Machine-learning estimates for known or invented materials

With ML-r2SCAN+rVV10, we obtain for LiNaCu2Cd2In2S8 (Pmm2, orthorhombic) a bulk modulus of 55 GPa.

With ML-HSE06, we obtain for C14H10Br2CoN2S2 (P2/c, monoclinic) a predicted band gap of 2.98 eV.

With ML-r2SCAN+rVV10, we obtain for Ge3Bi2Sb6 (R-3m, rhombohedral) a predicted band gap of 0.00 eV.

With ML-r2SCAN, we obtain for the (001) YTiCu6Si6 surface (P2/m, monoclinic) a surface energy of 1.36 J/m².

With ML-r2SCAN, we obtain for (Ag,Mg)Ox-inserted amorphous SiO2/HfO2 (inserted cations: 75% Ag, 25% Mg) (remark: a learned potential made the glass; this method failed a lab check; the HfO2 is largely crystalline) a threshold shift of -0.859 V.

With ML-PBEsol, we obtain for the (011) VNi surface (Ibam, orthorhombic) a surface energy of 2.90 J/m².

Calculations on the HfRu/β-Ga2O3 (100) interface with ML-r2SCAN with HSE06 band edges (remark: this method failed a lab check) yield an electron barrier of 0.14 eV.

Calculations on Zr3InC2Bi (Cmcm, orthorhombic) with ML-r2SCAN yield a plasma frequency of 3.70 eV.

With ML-r2SCAN+rVV10, we obtain for amorphous Si0.34Al0.34Sr0.32O1.51 (remark: a learned potential made the glass) a density of 3.29 g/cm³.

Calculations on Fr3SeF2 (Immm, orthorhombic) with ML-r2SCAN+rVV10 yield a formation energy of -2.14 eV per atom.

Calculations on amorphous Hf0.45Ba0.36Ti0.19O1.64 with ML-r2SCAN (remark: a learned potential made the glass) yield a static dielectric constant of 16.0.

With ML-r2SCAN, we obtain for Ni5Ga2As (Pbam, orthorhombic) a plasma frequency of 3.42 eV.